A machine-learned model estimated all of the following values to approximate the stated functional; they are not calculations or measurements. Some random noise has been added.

For reference, the ML-predicted HSE06 association energy (energy released on pairing, with all species neutral) for substitutional Ru immediately neighbouring one Re atom in place of a host Ge atom in Ge (Fd-3m) is about 1.1 eV.
[ML-predicted HSE06] The incremental binding energy (separate cluster and interstitial minus the combined complex, all neutral) for a single C interstitial trapped by a vacancy whose nearest neighbours include two N in germanium is about 3.2 eV.
Checked the ML-predicted HSE06 binding energy of the added interstitial for one Cu atom in an interstitial position trapped by a monovacancy with one As substituted in its first shell in silicon (remark: all defects neutral) and got 3.8 eV.
Turning to the Cr_i defect next to the Hf_i defect in SiGe, the ML-predicted HSE06 defect binding energy (pair and separate parts all uncharged, positive means bound) amounts to 1.05 eV.
The ML-predicted HSE06 prediction for the pairwise binding energy of a pair of adjacent defects in silicon comprising an extra Pt atom between lattice sites and the Na-on-Si substitution (remark: all defects neutral) is 3.3 eV.
Modelling Bi on the Ge sublattice adjacent to interstitial N in SiGe (F-43m) (remark: all defects neutral) with ML-predicted HSE06, one finds that the binding energy is 0.72 eV.
For reference, the ML-predicted HSE06 defect-defect binding energy for Si (Fd-3m) containing a single Cl atom replacing Si and an interstitial H atom as nearest neighbours (remark: all defects neutral) is 2.2 eV.
Checked the ML-predicted HSE06 interstitial detachment energy (cost of moving the added interstitial far from the cluster, all species neutral) for the F_i defect trapped by a complex of one vacancy and one Be on adjoining lattice sites in Ge and got about 2.8 eV.
The ML-predicted HSE06 prediction for the binding energy (drop in energy from two distant neutral defects to one neutral pair) of an interstitial Na atom next to W at a site normally held by Si in silicon is 1.8 eV.
Within ML-predicted HSE06, the sequential binding energy (energy with which the preformed neutral cluster holds one further neutral interstitial) for a single C interstitial trapped by a vacancy with two Sn on neighbouring lattice sites in Si (Fd-3m) comes to 5.0 eV.
The ML-predicted HSE06 binding energy for the first-neighbour pair formed by the Mg_Si substitutional defect and Pt at an interstitial site in Si (remark: all defects neutral) is 3.1 eV.
Q: What is the ML-predicted HSE06 total binding energy for the dopant-decorated vacancy NC2V in germanium (remark: all defects neutral)? A: 1.7 eV.
